Approximate values from a learned model:

ordered Mo2Ga0.5Al0.5C (space group P-6m2, hexagonal) was studied in ML-r2SCAN, where its plasma frequency equals 4.92 eV.